Machine-learning estimates, not calculations

With surrogate r2SCAN+rVV10, we obtain for Zr(0001) on SiC(10−10) (4H structure) (remark: this method failed its lab check) a work of separation of 4.24 J/m².
With surrogate r2SCAN+rVV10, we obtain for CoAl(110)/anatase-type TiO₂(001) (remark: this method failed a lab check: a work of adhesion's change between two substrates) a work of separation of 1.4 J/m².
Calculations on a KF(100) [Fm-3m]/SrTiO₃(110) [Pm-3m] stack with surrogate r2SCAN+rVV10 yield a work of separation of 0.39 J/m².
Calculations on Ce(001)/Hf-terminated HfB₂(0001) with surrogate r2SCAN+rVV10 (remark: this method has passed no lab check, and failed one on pairs that react) yield a work of separation of 2.95 J/m².